All results below come from a machine-learned surrogate that estimates what the named method would give; none is a calculation or measurement. Some random noise has been added.

The table lists the estimated r2SCAN+rVV10 relaxed work of separation (impurity left on the energetically preferred surface) for bismuth(0001) on baddeleyite-structured zirconia(001) with F impurities at 7.5e14 cm⁻² between them (remark: this method failed a lab check: a work of adhesion's change between two substrates) as 1.4 J m⁻².
With estimated r2SCAN+rVV10, the work of separation (relaxed separated slabs minus the joined interface, per unit area, with the impurity on its preferred side) for iridium(001) on ruthenium diboride (110) with a sheet density of 9.1e14 O atoms per cm² where the two meet (remark: this method has passed no lab check, and failed one on pairs that react) is about 1.4 J m⁻².
We report the estimated r2SCAN relaxed separation energy per unit area for the interface between niobium(110) and hafnium monosilicide (210) containing P impurities at 5.7e14 cm⁻² (remark: not checked against measurements) as 2.4 J m⁻².
Turning to the cobalt(0001)/aluminum nitride (10-10) interface after the addition of 9.7 atoms of P per square nanometre (remark: this method failed its lab check), the estimated r2SCAN+rVV10 work of separation after relaxation amounts to about 1.2 J m⁻².
Q: What is the estimated r2SCAN relaxed work of separation for a film of palladium(001) on bixbyite-structured indium oxide (110) with 1 ML of F at the interface (remark: not checked against measurements)? A: about 0.8 J m⁻².
The value we adopt for the estimated r2SCAN+rVV10 work of separation (relaxed separated slabs minus the joined interface, per unit area, with the impurity on its preferred side) of the titanium(0001)/Al-terminated Ti2AlC(0001) stack with 10.6 atoms of N per square nanometre between the layers (remark: this method has passed no lab check, and failed one on pairs that react) is about 1.9 J m⁻².
The estimated r2SCAN+rVV10 number for the relaxed adhesion energy (work per area to split the interface, minimized over which surface keeps the impurity) of indium(101)/molybdenum monocarbide (10-11) with 2/3 ML of N between film and substrate (remark: this method has passed no lab check, and failed one on pairs that react) is 1.42 J m⁻².
The estimated r2SCAN relaxed interfacial work of separation for titanium(0001) bonded to Ga-terminated Ti2GaC(0001) with 5.3 P atoms per square nanometre in between (remark: not checked against measurements) is about 2.6 J m⁻².
In the case of an interface holding C at a coverage of 0.44 ML between silver(111) and Zr-terminated zirconium diboride (0001) (remark: not checked against measurements), the work of adhesion (energy per area to part the interface into relaxed surfaces, leaving the impurity where the energy is lower) from estimated r2SCAN is 2.0 J m⁻².
The predicted relaxed work of adhesion for the interface between aluminum(111) and molybdenum disilicide (001) containing 2.4 atoms/nm² of F (remark: this method has passed no lab check, and failed one on pairs that react), using estimated r2SCAN+rVV10, is 1.9 J m⁻².
The entry for the tin(100)/titanium monosilicide (210) interface with H impurities at 8.9e14 cm⁻² (remark: not checked against measurements) records the estimated r2SCAN work of adhesion (energy per area to part the interface into relaxed surfaces, leaving the impurity where the energy is lower) as 0.6 J m⁻².
Applied to copper(111) in contact with molybdenum dioxide (100) across an interface containing C impurities at 1.3e15 cm⁻² (remark: not checked against measurements), estimated r2SCAN gives the relaxed work of separation as 0.39 J m⁻².
With estimated r2SCAN, the relaxed work of separation (impurity left on the energetically preferred surface) for the ruthenium(0001)/baddeleyite-structured hafnium oxide (-111) stack with a sheet density of 9.2e14 Cl atoms per cm² between the layers (remark: not checked against measurements) is 0.16 J m⁻².
With estimated r2SCAN, the relaxed work of separation for the ruthenium(0001)/C-terminated ditungsten carbide (110) interface with Cl at 2.5 atoms per nm² (remark: not checked against measurements) is 1.51 J m⁻².
Estimated r2SCAN+rVV10 relaxed work of separation (impurity left on the energetically preferred surface) for lithium fluoride (110) coated with niobium(110), with a sheet density of 9.0e14 N atoms per cm² at the boundary (remark: this method failed a lab check: a work of adhesion's change between two substrates): about 1.37 J m⁻².
